| compound | method | predicted bandgap of the first layer [eV] |
|---|---|---|
| interface of Al0.625Ga0.375As0.125Sb0.875 with Al0.5Ga0.5Sb grown on In0.8125Al0.1875As(001) | ML-HSE06 + spin-orbit coupling | 1.29 |
| interface of Hg0.5625Cd0.3125Mg0.125S0.375Se0.625 with Cd0.4375Mg0.5625S grown on InP(001) | ML-HSE06 + spin-orbit coupling | 0.79 |
| interface of Si0.09375Ge0.90625 with In0.25Al0.75P grown on InP(001) | ML-HSE06 + spin-orbit coupling | 0.350 |
| interface of InAs with In0.75Ga0.25P grown on In0.375Ga0.625As(001) | ML-HSE06 + spin-orbit coupling | 0.335 |
| interface of AlAs0.1875P0.8125 with In0.125Al0.875P grown on Al0.6875Ga0.3125P(001) | ML-HSE06 + spin-orbit coupling | 2.08 |
| In0.375Ga0.625As/Zn0.3125Mg0.6875Se on GaAs(001) | ML-HSE06 + spin-orbit coupling | 0.80 |
| interface of GaAs0.8125P0.1875 with In0.25Ga0.75As grown on GaAs(001) | ML-HSE06 + spin-orbit coupling | 1.46 |
| interface of AlAs0.4375Sb0.5625 with In0.625Al0.375As0.4375P0.5625 grown on In0.375Al0.625As(001) | ML-HSE06 + spin-orbit coupling | 1.39 |
| interface of In0.875Ga0.125As with In0.5Al0.5As0.625Sb0.375 grown on In0.375Al0.625As(001) | ML-HSE06 + spin-orbit coupling | 0.367 |
| interface of Zn0.4375Cd0.5625Se with CdTe grown on CdTe(001) | ML-HSE06 + spin-orbit coupling | 0.73 |
| Mg0.25Zn0.75O/Mg0.125Cd0.125Zn0.75O on ZnO(0001) | ML-HSE06 + spin-orbit coupling | 3.05 |
| InAs/In0.6875Ga0.3125As0.375P0.625 on InAs0.8125P0.1875(001) | ML-HSE06 + spin-orbit coupling | 0.309 |